Estimated by a model fitted to DFT

Compound & Case & Theory & Result \\
\hline
θ-alumina & Naᵢ–Mg_{Al} pair & ML-predicted HSE06 & binding energy (Mg_{Al}⁰ + Naᵢ¹⁺ -> (Mg_{Al}–Naᵢ)¹⁺, energy released on pairing) 0.33 eV \\
baddeleyite-type hafnium oxide & Naᵢ–N_{O} pair & ML-HSE06 & binding energy (Fermi level at the host's own trapped hole's level, energy released on pairing) -0.61 eV \\